Surrogate-model predictions

## HfZrO4, +1 state of interstitial I, ordered ferroelectric
surrogate HSE06 results
diffusion barrier: 1.23 eV